Estimated by a model fitted to DFT

Formula, Symmetry, System, Theory, E_bind (energy cost of separating the pair) for (Be_Hf-N_O)[1+] formed from Be_Hf[1-] + N_O[2+] [eV]
monoclinic HfO2, P2_1/c, pair made of a substitutional Be impurity at the Hf site and a substitutional N impurity at the O site, estimated HSE, 3.74